ML estimates.

| Formula | Space group | Theory | Formation enthalpy [eV/atom] |
|---|---|---|---|
| TlSnAsO6 | P312 | ML-r²SCAN | -1.3 |
| SrCa4Ag4Ge3F20 | C2 | ML-r2SCANh | -3.0 |
| SmZnCr3Ga12Ge4 | P-43m | ML-r²SCAN | -0.1 |
| Ti2GeRuPb2O10 | P4_2nm | ML-r²SCAN | -2.1 |
| barium digermanide (BaGe2) | P-3m1 | ML-r2SCAN+rVV10 | -0.6 |
| MgNi2Al2 | Pmmn | ML-r²SCAN | -0.4 |
| Sr6Bi2O11 | P1 | ML-r2SCANh | -2.4 |
| TaTi2Ga3Co15Cu6 | R3m | ML-r²SCAN | -0.1 |
| Dy3Co5O12 | C2/m | ML-r²SCAN | -2.3 |
| BaGeBi28Pd7Au24 | P3m1 | ML-r²SCAN | -0.1 |
| CaRh2O4 | P2/c | ML-r²SCAN | -1.6 |
| CsSr4HgGeCl6 | P2/c | ML-r2SCAN+rVV10 | -2.1 |